Estimated by a model fitted to DFT

compound & theory & separation work [J m-2] \\
\hline
cubic GaP(100) on a tetragonal Sr$_4$As$_2$O(001) substrate & estimated r2SCAN+rVV10 & 1.2 \\